Rough figures, taken from calculations and perturbed at random

- hafnon, HfSiO4, substitutional F on the O site in the first coordination shell of a vacancy left by a missing Si atom: approximate HSE06 (remark: F_O–v_Si can rearrange into a lower defect; the host may rearrange around F_O(-1); v_Si(-4) may not be converged; v_Si can rearrange into a lower defect) complex binding energy with E_F at the conduction band's bottom -0.29 eV
- silicon, 1NN complex of the Sb_Si substitutional defect with a single Se atom replacing Si: approximate HSE06 binding energy with pair and constituents neutral 0.72 eV
- Si2N2O [Cmc21], complex of an oxygen atom occupying a nitrogen site and the nitrogen vacancy: approximate HSE06 (remark: v_N can rearrange into a lower defect) binding energy of the +2 complex -0.65 eV
- polar orthorhombic HfO2 [Pca21], C substituting for O immediately neighbouring the N_O substitutional defect: approximate HSE06 charge-neutral pair binding energy 3.12 eV
- C [Fd-3m], beryllium at a carbon site beside arsenic replacing a carbon atom: approximate HSE06 binding energy (positive if they attract) (Fermi level at the conduction band's bottom) 2.33 eV
- WSe2 [P63/mmc], interstitial H atoms in the +1 charge state, bulk 2H: approximate HSE06 migration energy (within the (0 0 1) plane) 1.11 eV
- rock-salt MgO, Li substituting for Mg: approximate HSE06 0/-1 level relative to the VBM -0.08 eV
- bixbyite Y2O3, Ge on Y's site next to N on O's site: approximate HSE06 binding energy (positive if they attract) (Ge_Y(+1) + N_O(+3) → Ge_Y–N_O(+4)) 1.43 eV
- zinc-blende GaAs, Si on the As site beside Mg on the Ga site: approximate HSE06 neutral binding energy 0.03 eV
- HfZrO4 [Pc], single Y atom replacing Zr and N at a site normally held by O side by side, an ordered alloy: approximate HSE06 transition level above valence band (+1/0) 2.32 eV
- α-Al2O3, Mg_Al substitution next to Si in place of one Al atom: approximate HSE06 (remark: some electrons of Mg_Al–Si_Al(-4) may be the host's own; some electrons of Si_Al(-3) may be the host's own) binding energy (positive if they attract) (Fermi level at the conduction band's bottom) -0.51 eV
- InGaZnO4 [P2/m], nearest-neighbor pair of substitutional Sn on the Ga sublattice and Al replacing a Zn atom, an ordered alloy: approximate HSE06 (remark: at or just beyond a band edge in HSE06) (+2/0) level measured from the valence band maximum 3.03 eV
- α-quartz SiO2, nearest-neighbour pair of O at an interstitial site and Sn at a site normally held by Si: approximate HSE06 binding energy of the pair in charge state +1 0.49 eV
- monoclinic ZrO2 [P21/c], nearest-neighbour pair of Cl at a site normally held by O and Y occupying one Zr site: approximate HSE06 binding energy (attraction positive) for Cl_O(+1) + Y_Zr(-1) → Cl_O–Y_Zr(0) 0.47 eV
- wurtzite GaN [P63mc], complex of Al at a Ga site and a F atom at an interstitial site: approximate HSE06 (remark: Al_Ga–F_i can rearrange into a lower defect; F_i can rearrange into a lower defect) equilibrium binding energy at mid-gap 0.36 eV
- 3C-SiC [F-43m], nearest-neighbor pair of a vacancy on the C site and a missing C atom: approximate HSE06 association energy for v_C(+2) + v_C(+2) → v_C–v_C(+4) -1.41 eV
- wurtzite ZnO, Ga_Zn-Si_Zn complex: approximate HSE06 pair binding energy (Ga_Zn(+1) + Si_Zn(+2) → Ga_Zn–Si_Zn(+3)) -0.91 eV
- β-Ga2O3, 1NN complex of the H_i defect with Si on the Ga sublattice: approximate HSE06 binding energy with pair and constituents neutral 0.27 eV
- germanium, S substituting for Ge: approximate HSE06 transition level above valence band (+2/+1) 0.45 eV
- wurtzite beryllium oxide, vanadium hopping between interstitial positions, +2 charge state, unpaired electrons: 3: approximate DFT-HSE06 migration barrier in the (0 0 1) plane 1.41 eV
- wurtzite AlN [P63mc], Li on the Al sublattice as a nearest neighbour of S occupying one N site: approximate HSE06 E(+1/0) − E_VBM 0.7 eV
- cubic BN, nearest-neighbor pair of a missing B atom and S substituting for N: approximate HSE06 energy of the -1/-2 transition below the conduction band bottom 2.8 eV
- beta-Si3N4 [P63/m], Ti on Si's site next to a vacancy of N: approximate HSE06 -2/-3 thermodynamic level (from VBM) 5.86 eV
- zinc-blende SiGe [F-43m], As_Si-As_Si pair, an ordered alloy: approximate HSE06 (remark: As_Si–As_Si(+2) can rearrange into a lower defect; As_Si–As_Si can rearrange into a lower defect) energy lowering upon pairing, As_Si(+1) + As_Si(+1) → As_Si–As_Si(+2) -0.09 eV
- bixbyite In2O3, complex of Ga in place of one In atom and a vacant In site: approximate HSE06 binding energy for Ga_In(0) + v_In(-1) → Ga_In–v_In(-1) 0.07 eV
- InGaAs2 [P-4m2], interstitial Ru carrying total charge +1, ordered zinc-blende, unpaired electrons: 1: approximate HSE06 (remark: The search reached its limit of time before it had tried every likely hop, so a lower path is likelier than usual) hopping barrier for long-range diffusion (within the (0 0 1) plane) 0.8 eV